Surrogate-model predictions

BaTe(100)/SiO2(001) [I-42d] junction by ML-r²SCAN+rVV10 -> work of separation 1.6 J/m²
ZrMo2(100)/SrHBr(001) junction by ML-r²SCAN+rVV10 (remark: this method failed a lab check: work of separation) -> work of separation 0.7 J/m²
I41/amd YSi2(001) on I4/mmm Rb2HgO2(001) by ML-r²SCAN+rVV10 (remark: this method failed a lab check: work of separation) -> work of separation 0.4 J/m²
Fm-3m LaBi(100) on I4/mmm Ba2ZnN2(001) by ML-r²SCAN+rVV10 (remark: this method failed a lab check: work of separation) -> work of separation 0.6 J/m²
GaAs(110)/OsSb2(110) junction by ML-r²SCAN+rVV10 -> work of separation 0.7 J/m²
CdO(100)/Ca3AsN(100) junction by ML-r²SCAN+rVV10 -> work of separation 1.1 J/m²
BaMgF4(010)/RbBr(100) junction by ML-r²SCAN+rVV10 -> work of separation 0.3 J/m²
Fm-3m ThP(100) on P63/mmc Cd(0001) by ML-r²SCAN+rVV10 -> work of separation 1.1 J/m²
P42/mnm IrO2(101) on Pm-3m HfRu(110) by ML-r²SCAN+rVV10 -> work of separation 4.6 J/m²
ThP(100)/ZnSnAs2(100) junction by ML-r²SCAN+rVV10 (remark: this method failed a lab check: work of separation) -> work of separation 1.4 J/m²
AlP(111)A/cubic ZnS(111)B junction by ML-r²SCAN+rVV10 -> work of separation 2.4 J/m²
cubic TaN(100)/Co2Al9(101) junction by ML-r²SCAN+rVV10 -> work of separation 2.5 J/m²
PrH2(110)/orthorhombic CaSnO3(001) junction by ML-r²SCAN+rVV10 (remark: this method failed a lab check: work of separation) -> work of separation 2.3 J/m²
LiZn(111)/Ti5Si3(0001) junction by ML-r²SCAN+rVV10 -> work of separation 2.6 J/m²
Fm-3m Co2FeSi(111) on P-3m1 Sc2C(0001) by ML-r²SCAN+rVV10 -> work of separation 3.8 J/m²
Mo2C(010)/Ba2BiSbO6(10-14) junction by ML-r²SCAN+rVV10 (remark: this method failed a lab check: work of separation) -> work of separation 2.5 J/m²
Nb5Si3(110)/TiGa3(101) junction by ML-r²SCAN+rVV10 -> work of separation 4.1 J/m²
P4/mmm NbIr(101) on I41/amd Sn(100) by ML-r²SCAN+rVV10 -> work of separation 2.8 J/m²
P42/mnm MgH2(110) on R3c Ag3AsS3(11-20) by ML-r²SCAN+rVV10 -> work of separation 1 J/m²
BaMg2Sb2(0001)/UO2F2(0001) junction by ML-r²SCAN+rVV10 -> work of separation 0.7 J/m²
InP(100)/KErS2(10-14) junction by ML-r²SCAN+rVV10 -> work of separation 0.8 J/m²
BaZrO3(100)/CuGaO2(01-12) junction by ML-r²SCAN+rVV10 -> work of separation 1.6 J/m²
Mg(0001)/Pt5Se4(001) junction by ML-r²SCAN+rVV10 -> work of separation 1.9 J/m²
Al-terminated Ta2AlC(0001) (211 MAX type)–Ce(111) interface by ML-r²SCAN+rVV10 (remark: this method has passed no lab check, and failed one on pairs that react) -> work of separation 2.8 J/m²
Mo5Si3(100)/BaMg2Bi2(10-11) junction by ML-r²SCAN+rVV10 (remark: this method failed a lab check: work of separation) -> work of separation 1.7 J/m²
Ba3GeO(010)/Sr2ZnN2(001) junction by ML-r²SCAN+rVV10 -> work of separation 0.8 J/m²
WSi2(101) (molybdenum disilicide type)–Al(001) interface by ML-r²SCAN+rVV10 (remark: this method has passed no lab check, and failed one on pairs that react) -> work of separation 2.7 J/m²
Fm-3m HfN(100) on Im-3m Ra(100) by ML-r²SCAN+rVV10 -> work of separation 0.7 J/m²
P-3m1 Ba5Nb4O15(0001) on R-3 La4Ti3O12(0001) by ML-r²SCAN+rVV10 -> work of separation 1.8 J/m²
AgGaTe2(101)/SnSb2Te4(0001) junction by ML-r²SCAN+rVV10 -> work of separation 0.2 J/m²
Yb(111)/CsPbF3(110) junction by ML-r²SCAN+rVV10 (remark: this method failed a lab check: work of separation) -> work of separation 1.2 J/m²
Mo3Ge(110)/BaAgSb(10-10) junction by ML-r²SCAN+rVV10 (remark: this method failed a lab check: work of separation) -> work of separation 1.8 J/m²